# Surrogate-model predictions for real and hypothetical materials (not first-principles results)

Formula & Space group & System & Functional & E$_{vac}$ − E$_{F}$ [eV] \\
\hline
(100) CoAs surface & P2$_{1}$/c, No. 14 & - & ML-DFT (r2SCAN) & 4.99 \\
Zr2Co3 & R-3m & (01-12) surface & ML-DFT-PBEsol & 3.83 \\
(101) SrCo$_{2}$Si$_{2}$ surface & I4/mmm, No. 139 & - & ML-DFT (r2SCAN) & 4.29 \\
(0001) Ho$_{2}$Ni$_{12}$P$_{7}$ surface & P-6, No. 174 & - & ML-r²SCAN+rVV10 & 4.43 \\